Approximate values from a learned model for materials that may not exist.

When Th₇Cu₄S₁₆ in R3m is calculated with ML-r2SCAN, the estimated least direct gap slope with log volume is 1.48 eV. We ran ML-r2SCAN+rVV10 shifted to the HSE06 gap on AlN₂H₆Cl₃ in C2/m and found that its onset of direct absorption at 1 per μm is 6.63 eV.